These calculated values have been blurred a little, so none is exact

Task: estimate the approximate r2SCAN result for interstitial O diffusion in fluorite-type calcium fluoride (Fm$\bar{3}$m, no. 225) (q = 0).
Answer: migration energy (E$_m$) for three-dimensional transport 0.4 eV

Task: estimate the approximate HSE06 result for an O self-interstitial paired with an O self-interstitial in alpha-quartz silica.
Answer: binding energy of the complex for neutral pair from neutral constituents (> 0 is attractive) 2.35 eV

Q: What does approximate HSE06 give for substitutional Mg on the Al site paired with substitutional Ge on the Al site in alpha-alumina (R$\bar{3}$c, no. 167)?
A: The binding energy of the complex for Fermi level at the valence band maximum (> 0 is attractive) is 0.25 eV.

Task: estimate the approximate HSE06 result for Sn on Hf's site next to Ta on Hf's site in monoclinic HfO2 (P21/c) (remark: some electrons of Sn_Hf–Ta_Hf(-2) may be the host's own).
Answer: binding energy of the complex for Sn$_{\mathrm{Hf}}$′′ + Ta$_{\mathrm{Hf}}^{×}$ → (Sn$_{\mathrm{Hf}}$-Ta$_{\mathrm{Hf}}$)′′ (> 0 is attractive) 0.36 eV

Task: estimate the approximate HSE06 result for substitutional Al on the Zr site paired with substitutional Al on the Zr site in baddeleyite (zirconia).
Answer: binding energy of the complex for neutral pair from neutral constituents (> 0 is attractive) 2.06 eV

Q: What does approximate HSE06 give for substitutional Nb on the Ti site paired with substitutional Al on the Ti site in anatase titanium dioxide?
A: The binding energy of the complex for Fermi level in the middle of the gap (> 0 is attractive) is -0.31 eV.

Task: estimate the approximate HSE06 result for substitutional W on the In site in monoclinic InGaZnO$_4$ (IGZO) (P2/m, no. 10) (long-range-ordered alloy).
Answer: ε(2+/+) − E$_v$ 3.01 eV

Q: What does approximate HSE06 give for a vacancy of N next to interstitial H in beta-Si3N4 (P63/m) (remark: the host may rearrange around v_N–H_i(0))?
A: The ε(0/2-) − E$_v$ is 4.45 eV.

Task: estimate the approximate HSE06 result for substitutional C on the Ga site paired with substitutional C on the Ga site in GaN (gallium nitride).
Answer: ε(0/-) − E$_v$ 1.93 eV

Task: estimate the approximate HSE06 result for Hf on Al's site next to Sc on Al's site in wurtzite AlN (P63mc).
Answer: binding energy of the complex for Fermi level in the middle of the gap (> 0 is attractive) -0.01 eV

Task: estimate the approximate HSE06 result for interstitial Ta diffusion in ZnO (zinc oxide) (q = +5) (remark: In r2SCAN a form with the displaced host atom further from the guest, or the host further rearranged, lies up to 0.8 eV below the lowest compact form).
Answer: 2D migration barrier in the (0 0 1) plane 1.54 eV

Task: estimate the approximate HSE06 result for migration of the Ti$_{\mathrm{In}}$–Va$_{\mathrm{In}}$ pair in InP (indium phosphide) (q = -2).
Answer: migration energy (E$_m$) for three-dimensional transport 1.61 eV

Q: What does approximate HSE06 give for interstitial O in β-Ga2O3 (C2/m)?
A: The ε(+/0) − E$_v$ is 1.84 eV.

Task: estimate the approximate HSE06 result for Al on Si's site next to B on Si's site in HfSiO4 (I41/amd) (remark: Al_Si–B_Si can rearrange into a lower defect).
Answer: ε(-/2-) − E$_v$ 1.49 eV

Task: estimate the approximate HSE06 result for substitutional vanadium on the Si site paired with substitutional As on the Si site in 4H-silicon carbide.
Answer: ε(2+/+) − E$_v$ 0.3 eV

Task: estimate the approximate HSE06 result for a H interstitial defect paired with substitutional Ge on the Y site in cubic yttrium oxide (Ia$\bar{3}$, no. 206).
Answer: binding energy of the complex for Ge$_{\mathrm{Y}}^{•}$ + H$_{\mathrm{i}}$′ → (Ge$_{\mathrm{Y}}$-H$_{\mathrm{i}}$)$^{×}$ (> 0 is attractive) 1.05 eV

Task: estimate the approximate HSE06 result for Pt migration by the interstitial mechanism in GeO2 (P42/mnm) (rutile, charge +2).
Answer: ΔE$_m$ ([0 0 1] direction) 1.75 eV

Q: What does approximate HSE06 give for a Li interstitial defect paired with substitutional N on the As site in GaAs (gallium arsenide) (remark: the host may rearrange around N_As–Li_i(-1))?
A: The binding energy of the complex for Fermi level at the conduction band minimum (> 0 is attractive) is 0.11 eV.

Task: estimate the approximate HSE06 result for a vacant Ga site paired with substitutional Zn on the Ga site in GaSb (gallium antimonide) (remark: the host may rearrange around Zn_Ga–v_Ga(0)).
Answer: binding energy of the complex for Fermi level at the valence band maximum (> 0 is attractive) 0.23 eV

Q: What does approximate r2SCAN give for migration of the La$_{\mathrm{Sn}}$–Va$_{\mathrm{Sn}}$ pair in rutile tin dioxide (P4$_2$/mnm, no. 136) (q = -5) (remark: The guest and the vacancy have formal charges of one sign, so they may repel, and be kept together only by the definition)?
A: The ΔE$_m$ ([0 0 1] direction) is 3.75 eV.

Q: What does approximate r2SCAN give for interstitial Mn diffusion in ZnSe (zinc selenide) (q = +2, unpaired electrons: 5)?
A: The migration energy (E$_m$) for three-dimensional transport is 0.45 eV.

Q: What does approximate HSE06 give for substitutional N on the O site paired with substitutional Hf on the In site in bixbyite indium oxide (remark: Hf_In–N_O(+3) has rearranged away from the named sites)?
A: The binding energy of the complex for Hf$_{\mathrm{In}}^{•}$ + N$_{\mathrm{O}}^{••}$ → (Hf$_{\mathrm{In}}$-N$_{\mathrm{O}}$)$^{•••}$ (> 0 is attractive) is -0.66 eV.

Q: What does approximate HSE06 give for substitutional La on the Zr site paired with substitutional Al on the Hf site in monoclinic ordered Hf$_{0.5}$Zr$_{0.5}$O$_2$ (Pc, no. 7) (long-range-ordered alloy) (remark: Al_Hf–La_Zr(0) can rearrange into a lower defect; the host may rearrange around Al_Hf–La_Zr(0); Al_Hf–La_Zr can rearrange into a lower defect)?
A: The binding energy of the complex for Al$_{\mathrm{Hf}}^{×}$ + La$_{\mathrm{Zr}}^{×}$ → (Al$_{\mathrm{Hf}}$-La$_{\mathrm{Zr}}$)$^{×}$ (> 0 is attractive) is 0.97 eV.

Task: estimate the approximate r2SCAN result for Pt migration by the interstitial mechanism in BeO (P63mc) (wurtzite, charge 0).
Answer: 2D migration barrier in the (0 0 1) plane 1.1 eV

Task: estimate the approximate r2SCAN result for interstitial F diffusion in MgO (magnesium oxide) (q = -1).
Answer: migration energy (E$_m$) for three-dimensional transport 0.97 eV

Task: estimate the approximate r2SCAN result for interstitial Ca diffusion in CdTe (cadmium telluride) (q = +2).
Answer: migration energy (E$_m$) for three-dimensional transport 1.24 eV

Q: What does approximate r2SCAN give for interstitial Ta diffusion in Si (silicon) (q = +1, unpaired electrons: 2)?
A: The migration energy (E$_m$) for three-dimensional transport is 2.49 eV.

Task: estimate the approximate r2SCAN result for interstitial Li diffusion in ZnTe (zinc telluride) (q = +1).
Answer: migration energy (E$_m$) for three-dimensional transport 0.22 eV

Task: estimate the approximate HSE06 result for S on As's site next to a vacancy of Ga in CuAu-I ordered InGaAs2 (P-4m2) (an ordered alloy) (remark: v_Ga can rearrange into a lower defect).
Answer: binding energy of the complex for S$_{\mathrm{As}}^{•}$ + Va$_{\mathrm{Ga}}$′′′ → (S$_{\mathrm{As}}$-Va$_{\mathrm{Ga}}$)′′ (> 0 is attractive) 1.07 eV

Task: estimate the approximate HSE06 result for Be on a lattice site paired with As on a lattice site in cubic diamond (carbon).
Answer: E$_c$ − ε(0/-) 3.65 eV

Q: What does approximate r2SCAN give for migration of the Mg$_{\mathrm{Co}}$–Va$_{\mathrm{Co}}$ pair in fluorite-type cobalt disilicide (Fm$\bar{3}$m, no. 225)?
A: The migration energy (E$_m$) for three-dimensional transport is 3.39 eV.